formula, space group, theory, universal anisotropy index
bismuth nickel ruthenium nitride BiNi2RuN, P4/mmm, ML-r2SCAN, 0.86
K2Pt(BrO3)6, R-3, ML-r2SCAN, 0.39
Ru2As3P, Pm, ML-r2SCAN, 0.47
V-Zr-Zn compound VZr5Zn4, P4/mmm, ML-r2SCAN, 1.62
SrCu10P4, C2/m, ML-r2SCAN, 0.95
Cd2OSe, I-42d, ML-r2SCAN, 1.95
Ti2WO7, P1, ML-r2SCAN, 0.91
ordered LaAs0.2P0.8, R-3m, ML-r2SCAN, 0.55
C13H7CdNO5, P-1, ML-r²SCAN+rVV10, 7.2
strontium nickel silver phosphide SrNiAgP, P4/nmm, ML-r2SCAN, 2.46
gallium telluride Ga3Te4, Fd-3m, ML-r2SCAN, 0.40
rhodium hafnium sulfide RhHf4S8, R3m, ML-r2SCAN, 0.77
barium metavanadate, C2/m, ML-r²SCAN+U, 4.1
Zr4Tl3NiP3Cl14O13, P-1, ML-r²SCAN+U+rVV10, 1.91
Rh-Pt-Ta-Al compound RhPtTaAl, Cmcm, ML-r2SCAN, 1.01
SrGeSe2, Pmn21, ML-r²SCAN+rVV10, 0.95
RhAs2Te3, Immm, ML-r²SCAN+rVV10, 1.80
Pd6SnGe2, I4mm, ML-r2SCAN, 0.87
CoNiCu3, R-3m, ML-r2SCAN, 1.59
barium cadmium oxide Ba4CdO5, P1, ML-r2SCAN, 0.30
calcium rhodium antimonide CaRhSb, Pnma, ML-r2SCAN, 0.39
calcium lanthanum palladium germanide CaLaPd5Ge2, P4/mmm, ML-r2SCAN, 0.63
silver scandium zirconium selenide AgScZrSe3, P21/m, ML-r2SCAN, 2.52
calcium gallium aluminum silicide Ca3GaAl3Si2, P-62m, ML-r2SCAN, 0.254
Zn2OS, P3m1, ML-r2SCAN, 0.139
Y8C3O2, C2/m, ML-r2SCAN, 0.39
ErAs2S, Cmcm, ML-r²SCAN+rVV10, 1.15
Ba2CuWO6, I4/mmm, ML-r²SCAN+U, 0.69
chromium gallium nitride Cr2Ga7N9, Cmmm, ML-r2SCAN, 0.39
Ca2Ir2As2N, P-1, ML-r2SCAN, 1.29
BaCd2Sn3Ru6O3, P4mm, ML-r2SCAN, 1.10
Ti-Rh compound Ti4Rh, I4/m, ML-r2SCAN, 0.33